Estimated by a model fitted to DFT

## argutite (germanium dioxide), nearest-neighbor Cl_O–Mg_Ge pair
ML-HSE06 results
complex binding energy for (Cl_O–Mg_Ge)^• from Cl_O^• + Mg_Ge^× (energy cost of separating the pair): 0.97 eV

## Si2N2O (Cmc21), Se on N's site next to interstitial H
ML-estimated HSE06 results
complex binding energy for (Se_N–H_i)′′ from Se_N′ + H_i′ (energy cost of separating the pair): -0.39 eV

## 4H-silicon carbide, nearest-neighbor Mo_Si–Be_i pair
surrogate HSE06 results
complex binding energy for (Mo_Si–Be_i)^× from Mo_Si^× + Be_i^× (energy cost of separating the pair): 1.06 eV

## zinc-blende ZnSe (F-43m), interstitial Fe next to interstitial Na
surrogate HSE06 results
complex binding energy for (Fe_i–Na_i)^•• from Fe_i^• + Na_i^• (energy cost of separating the pair): -0.25 eV

## HfZrO4 (Pc), Lu on Zr's site next to W on Hf's site, an ordered alloy
ML-HSE06 results
complex binding energy for neutral pair from neutral constituents (energy cost of separating the pair): 3.16 eV

## baddeleyite (zirconia), nearest-neighbor Te_O–F_i pair
estimated HSE06 results
complex binding energy for (Te_O–F_i)′ from Te_O^× + F_i′ (energy cost of separating the pair): 0.71 eV

## indium phosphide (InP), nearest-neighbor Cl_P–Zn_In pair
estimated HSE06 results
complex binding energy for (Cl_P–Zn_In)^• from Cl_P^•• + Zn_In′ (energy cost of separating the pair): 0.95 eV

## diamond cubic Si (Fd-3m), Te on Si's site next to interstitial Cu
ML-estimated HSE06 results
complex binding energy for neutral pair from neutral constituents (energy cost of separating the pair): 0.61 eV

## CaF2 (Fm-3m), B on Ca's site next to interstitial F
ML-estimated HSE06 results
complex binding energy for (B_Ca–F_i)^•• from B_Ca^•• + F_i^× (energy cost of separating the pair): 0.76 eV

## theta-alumina, nearest-neighbor Cl_O–Cu_i pair
surrogate HSE06 results
complex binding energy for E_F at the VBM (energy cost of separating the pair): -1.05 eV

## molybdenite (molybdenum disulfide) (P6_3/mmc, hexagonal), nearest-neighbor Be_Mo–Li_i pair
ML-HSE06 results
complex binding energy for neutral pair from neutral constituents (energy cost of separating the pair): 1.97 eV

## c-indium oxide, nearest-neighbor Ta_In–Cr_i pair
ML-estimated HSE06 results
complex binding energy for (Ta_In–Cr_i)^••••• from Ta_In^•• + Cr_i^••• (energy cost of separating the pair): -1.84 eV

## hexagonal boron nitride, nearest-neighbor Na_B–W_B pair
estimated HSE06 results
complex binding energy for (Na_B–W_B)^• from Na_B^× + W_B^• (energy cost of separating the pair): 2.84 eV

## CuAu-I ordered GaInAs2 (P-4m2, tetragonal), nearest-neighbor Nb_Ga–Ti_Ga pair, chemically ordered alloy
ML-HSE06 results
complex binding energy for (Nb_Ga–Ti_Ga)^••• from Nb_Ga^•• + Ti_Ga^• (energy cost of separating the pair): -0.48 eV

## B4 ZnO, B on Zn's site next to Re on Zn's site
surrogate HSE06 results
complex binding energy for (B_Zn–Re_Zn)^••• from B_Zn^• + Re_Zn^•• (energy cost of separating the pair): -0.58 eV

## monoclinic HfO2 (P21/c), Nb on Hf's site next to W on Hf's site
ML-HSE06 results
complex binding energy for (Nb_Hf–W_Hf)^••• from Nb_Hf^• + W_Hf^•• (energy cost of separating the pair): -0.23 eV

## diamond-cubic Ge (Fd-3m), Si on Ge's site next to interstitial Co
surrogate HSE06 results
complex binding energy for (Si_Ge–Co_i)^• from Si_Ge^× + Co_i^• (energy cost of separating the pair): 0.04 eV

## antiferrodistortive strontium titanate, nearest-neighbor Sb_Sr–Y_Sr pair
ML-estimated HSE06 results
complex binding energy for Fermi level at the host's own trapped hole's level (energy cost of separating the pair): -0.05 eV

## β-silicon nitride, nearest-neighbor C_N–Na_Si pair
ML-predicted HSE06 results
complex binding energy for (C_N–Na_Si)′′′′ from C_N′ + Na_Si′′′ (energy cost of separating the pair): -2.25 eV

## aluminum nitride (AlN), nearest-neighbor B_Al–La_Al pair
ML-estimated HSE06 results
complex binding energy for neutral pair from neutral constituents (energy cost of separating the pair): 0.59 eV

## zinc-blende SiGe (F-43m, cubic), complex formed by the Li interstitial and the vanadium interstitial, chemically ordered alloy
ML-estimated HSE06 results
complex binding energy for (Li_i–vanadium_i)^• from Li_i^• + vanadium_i^× (energy cost of separating the pair): 0.34 eV

## alpha-tin monoxide (P4/nmm, tetragonal), nearest-neighbor K_Sn–P_Sn pair
ML-estimated HSE06 results
complex binding energy for E_F at the CBM (energy cost of separating the pair): 0.51 eV

## alpha-quartz silica (P3_221, trigonal), nearest-neighbor P_Si–Na_i pair
surrogate HSE06 results
complex binding energy for (P_Si–Na_i)′′ from P_Si′ + Na_i′ (energy cost of separating the pair): 0.53 eV

## gallium arsenide (GaAs), nearest-neighbor Li_Ga–S_As pair
ML-predicted HSE06 results
complex binding energy for neutral pair from neutral constituents (energy cost of separating the pair): 2.21 eV